ML-r2SCAN predicts that the (11-23) surface of GeLa3Se6 (R3) has a surface formation energy of 0.4 J m⁻².
ML-r2SCAN gives AuInO5Zn3 (P3m1) a mh* of 1.4 mₑ.
ML-r²SCAN+rVV10 gives monolayer MoSSe (S side down) on Ru(11-20) a work per unit area to rigidly separate the interface of 2.3 J m⁻².
ML-PBEsol gives Ir4Na2Pt6Sn4Y3 (P-6m2) a predicted band gap Eg of 0.0 eV.
ML-r2SCAN gives crystalline Rh on amorphous ZrO2 with 2 O/nm² between them (remark: a learned potential made the glass; this method failed a lab check) a metal gate effective work function of 5.1 eV.
ML-r2SCAN gives Ca2Hf3Zn2 (Cmcm) an intraband plasma frequency of 2.3 eV.
ML-r²SCAN with HSE06 band edges gives the point defect Ge_Se in CuLaSe2 (P2_1/c) (remark: further charges may be stable) an E(1+/0) - E_VBM of 0.4 eV.
ML-r²SCAN+rVV10 with HSE06 band edges predicts that the F-43m GaAs (111)A/Pnma ScAlO3 (100) heterointerface has a valence band offset (GaAs relative to ScAlO3) of 4.1 eV.
ML-HSE06 predicts that the point defect Be_B in AlBN2 (I-42d) (remark: further charges may be stable) has an acceptor ionization energy (0/1−) of 0.5 eV.
ML-r²SCAN+rVV10 predicts that an I4/m Zr5Te4 (110)/P3_121 Te (10-10) stack (remark: this method failed a lab check) has a work of separation W_sep of 0.9 J m⁻².
ML-r2SCAN gives Ca6CuIn2Zn3 (P4/mbm) a shear modulus G of 23 GPa.
ML-LDA predicts that KLaLuO6Ta (Pc) has an εs of 27.